Surrogate-model predictions

Formula & Symmetry & Case & Method & Remark & Result \\
\hline
3C-SiC & - & one C atom in an interstitial position in the first coordination shell of the K interstitial & ML-predicted HSE06 & - & reaction energy gain for C_i(0) + K_i(+1) → C_i–K_i(+1) 0.68 eV \\
α-quartz SiO2 & - & diffusing C interstitials in the -2 charge state & estimated HSE06 & - & activation energy for migration 2.1 eV \\
monoclinic Ga2O3 & - & extra O atom between lattice sites immediately neighbouring a single Y atom replacing Ga & ML-estimated HSE06 & shallow levels aren't counted & transition level above valence band (0/-2) 2.98 eV \\
bulk hexagonal BN & - & fluorine on the nitrogen site paired with nitrogen in place of one boron atom & ML-predicted HSE06 & shallow levels aren't counted & transition level above valence band (0/-1) 4.83 eV \\
ceria (CeO2) & Fm-3m & Fe_i-N_i pair & ML-HSE06 & shallow levels aren't counted & transition level above valence band (+2/+1) 1.84 eV \\
monoclinic ZrO2 & - & nearest-neighbor pair of Ta substituting for Zr and substitutional P on the Zr sublattice & ML-HSE06 & shallow levels aren't counted & transition level above valence band (+3/+2) 0.22 eV \\
diamond & - & B_C-Cl_i pair & surrogate HSE06 & shallow levels aren't counted & ε(0/-1) referenced to the valence band edge 4.29 eV \\
zinc-blende GaP & - & As_Ga-O_P complex & ML-estimated HSE06 & - & charge-conserving binding energy for As_Ga(0) + O_P(+1) → As_Ga–O_P(+1) 1.69 eV \\
baddeleyite-type HfO2 & - & 1NN complex of the Y_Hf substitutional defect with the N_i defect & ML-predicted HSE06 & - & binding energy (positive if they attract) (between neutral defects) 2.6 eV \\
SiGe, ordered as zinc blende (the real alloy is random) & - & vacancy on the Si sublattice with a single Bi atom replacing Si as its nearest neighbour & surrogate HSE06 & - & fixed-charge binding energy for Bi_Si(+1) + v_Si(-3) → Bi_Si–v_Si(-2) 1.26 eV \\
SnO2 & P42/mnm & interstitial germanium diffusion, rutile, charge +2 & ML-estimated HSE06 & - & kinetic barrier to long-range diffusion 1.1 eV \\
germanium & - & vacancy-mediated Ti_Ge (V_Ge partner), q = +1 & surrogate r2SCAN & - & migration barrier 1.32 eV \\
alpha-Al2O3 & - & As on O's site next to interstitial Co & ML-estimated HSE06 & - & binding energy (positive if they attract) (Fermi level at the conduction band's bottom) 0.63 eV \\
Hf0.5Zr0.5O2 in hafnia's polar orthorhombic form, with Hf and Zr in alternate (001) planes & - & Ca on Hf's site next to Si on Zr's site & estimated HSE06 & - & binding energy (positive if they attract) (between neutral defects) 1.24 eV \\
B1 MgO & - & nearest-neighbor pair of an extra, interstitial Cu atom and Li at a Mg site & ML-predicted HSE06 & - & energy released by the reaction Li_Mg(-1) + Cu_i(-1) → Li_Mg–Cu_i(-2) -0.02 eV \\
WS2 & P63/mmc & Sn_int in the 0 charge state, bulk 2H & ML-predicted r2SCAN & - & kinetic barrier to long-range diffusion 1.08 eV \\
cubic BAs & F-43m & In atom occupying a B site next to P substituting for B & estimated HSE06 & - & complex binding energy with E_F at the conduction band's bottom 0.09 eV \\
GaAs & F-43m & S migration by the vacancy mechanism, zinc-blende, on As's site, paired with a vacancy of As, charge -1 & estimated HSE06 & - & long-range migration barrier 2.68 eV \\
GaSb & F-43m & Si migration by the vacancy mechanism, zinc-blende, on Ga's site, paired with a vacancy of Ga, charge -2 & ML-estimated r2SCAN & - & migration barrier 1.88 eV \\
wurtzite AlN & - & Mo_Al substitutional defect with one S atom in place of a host N atom as its nearest neighbour & surrogate HSE06 & - & binding energy (positive if they attract) (Mo_Al(0) + S_N(+1) → Mo_Al–S_N(+1)) 0.52 eV \\
wurtzite BeO & - & Ga substituting for O beside substitutional As on the O sublattice & ML-predicted HSE06 & shallow levels aren't counted & position of the 0/-1 level above the VBM 4.92 eV \\
hexagonal La2O3 & - & one Zr atom in place of a host La atom next to substitutional Mg on the La site & ML-estimated HSE06 & - & binding energy of the complex formed via Mg_La(+1) + Zr_La(+1) → Mg_La–Zr_La(+2) 0.4 eV \\
zinc-blende InP & - & F_P substitution next to a Sn_In substitution & surrogate HSE06 & shallow levels aren't counted & thermodynamic charge transition level (0/-1) from the valence band 1.32 eV \\
wurtzite ZnO & - & Cl on O's site next to Mn on Zn's site & ML-estimated HSE06 & - & binding energy (positive if they attract) (between neutral defects) 0.15 eV \\
zircon-type ZrSiO4 & - & complex of Ni on the Si sublattice and the In-on-Si substitution at nearest-neighbour separation & ML-HSE06 & - & E_B (neutral) 0.62 eV \\
silicon & - & Ag_Si-K_i complex & ML-HSE06 & - & binding energy of the neutral pair 1.19 eV \\
anatase TiO2 & - & barium atom occupying a titanium site next to substitutional zinc on the titanium sublattice & ML-predicted HSE06 & - & fixed-charge binding energy for Ba_Ti(-2) + Zn_Ti(-2) → Ba_Ti–Zn_Ti(-4) -0.12 eV \\
Si2N2O & Cmc21 & Hf on Si's site next to interstitial Mn & surrogate HSE06 & shallow levels aren't counted & thermodynamic 0/-1 level above the valence band 5.15 eV \\
fluorite-type calcium fluoride & - & interstitial vanadium diffusion, doubly positive & ML-predicted r²SCAN & - & migration barrier 2.25 eV \\
rhombohedral LaAlO3 & - & Nb on Al's site next to Sr on La's site & ML-estimated HSE06 & shallow levels aren't counted & +1/0 level relative to the VBM 3.9 eV \\
bixbyite In2O3 & - & complex of a cobalt atom at an interstitial site and an extra, interstitial nitrogen atom & estimated HSE06 & shallow levels aren't counted & ε(+2/+1) referenced to the valence band edge 1.53 eV \\
β-Si3N4 & - & nearest-neighbor pair of a Fe_i interstitial and a Zr atom occupying a Si site & ML-HSE06 & - & binding energy evaluated at the valence band's top 0.43 eV \\